Estimated by a model fitted to DFT

cubic NaBr(100) grown on tetragonal BaTiO3(100) / estimated r2SCAN+rVV10 / work of separation 1.06 J/m²
orthorhombic ScGe(111) grown on tetragonal TaP(001) / estimated r2SCAN+rVV10 / work of separation 3.64 J/m²
Ni(001) on NbO(110) / estimated r2SCAN+rVV10 (remark: this method has passed no lab check, and failed one on pairs that react) / work of separation 3.81 J/m²
tetragonal Ta2Se(001) grown on cubic LaPb3(100) / estimated r2SCAN+rVV10 / work of separation 0.93 J/m²